{"compound": "BaPaTaO₆", "space_group": "Pna2₁, no. 33", "method": "ML-r²SCAN", "heat of formation [eV/atom]": -3.52}
{"compound": "Mg₂PoS", "space_group": "P4̄m2, no. 115", "system": "(100) surface plane", "method": "ML-r²SCAN", "surface energy per unit area [J m⁻²]": 0.39}
{"compound": "Sn₂BiSb", "space_group": "R3̄m, no. 166", "method": "ML-r²SCAN+rVV10", "incompressibility [GPa]": 58}
{"compound": "Zn₂CoVN₄", "space_group": "I4̄2m, no. 121", "method": "ML-r²SCAN", "predicted band gap [eV]": 0.05}
{"compound": "NaLiZr₇N₁₀", "space_group": "P6₃mc, no. 186", "system": "magnesium at the lithium position, growth conditions giving the lowest defect formation energy", "method": "ML-r²SCAN with HSE06 band edges", "remark": "further charges may be stable", "E_form (EF at midgap) [eV]": -0.65}
{"compound": "SrCdPF", "space_group": "P4/nmm", "method": "ML-r²SCAN", "high-frequency dielectric constant": 6.39}
{"compound": "NdYAl2N4", "space_group": "C2", "method": "ML-TASK", "remark": "4f levels left out", "predicted band gap [eV]": 3.04}
{"compound": "Cmcm AgCuS(110) on P-3m1 CaMg2Sb2(0001)", "method": "ML-r²SCAN+rVV10 with HSE06 band edges", "VBM of AgCuS relative to CaMg₂Sb₂ [eV]": -0.40}
{"compound": "iridium(110)/1L-BiOBr contact", "method": "ML-r²SCAN+rVV10", "unrelaxed separation energy per unit area [J m⁻²]": 0.76}
{"compound": "EuCd2Sb2", "space_group": "P-3m1", "method": "ML-HSE", "predicted band gap [eV]": 0.26}
{"compound": "amorphous SiO₂–HfO₂ dielectric stack whose bismuth oxide interlayer contains 3.6×10¹⁴ cations per square centimetre", "method": "ML-r²SCAN", "remark": "a learned potential made the glass; this method failed a lab check; the HfO2 is largely crystalline", "Vth shift [V]": -0.719}
{"compound": "K3LiNb4O12", "space_group": "P4mm", "method": "ML-HSE", "predicted band gap [eV]": 3.05}